Surrogate-model predictions

BN in P63/mmc, Cr migration by the interstitial mechanism, hexagonal, charge +1 by ML-predicted hybrid DFT (HSE06) => migration barrier 0.34 eV